| formula | functional | remark | Schottky barrier height for electrons [eV] |
|---|---|---|---|
| fcc Al(111) contact on β-TeO$_3$(0001) | ML-r²SCAN+rVV10 with HSE06 band edges | this method failed a lab check | -0.23 |
| tetragonal TiAlN$_2$(001) [rock salt (100)] contact on monazite NdPO$_4$(010) | ML-r²SCAN+rVV10 with HSE06 band edges | this method failed a lab check; 4f levels left out | 1.57 |